# Estimates from a network trained on simulations for real and hypothetical materials (not simulated directly)

With ML-r²SCAN, we obtain for Dy₃YSi₄Au₂ [#221] an elastic shear modulus of 47 GPa. Calculations on Cs₃RbPb₂Sn₂ [#7] with ML-r²SCAN+rVV10 yield an elastic shear modulus of 6 GPa. With ML-GGA-PBEsol, we obtain for TaPt₄Mg [#12] an elastic shear modulus of 91 GPa. With ML-r²SCAN+rVV10, we obtain for Bi₂CuInSe₅ [#5] an elastic shear modulus of 16 GPa.